# Learned estimates of DFT results for real and hypothetical materials (not first-principles results)

We ran ML-r²SCAN+rVV10 with HSE06 band edges on the rhodium(100)–1L-SnO interface (remark: this method failed a lab check) and found that its Schottky barrier Φn is 2.1 eV.

We ran ML-r²SCAN+rVV10 with HSE06 band edges on the palladium(110)–1L-HfSe2 interface (remark: this method failed a lab check) and found that its Schottky barrier Φn is 0.4 eV.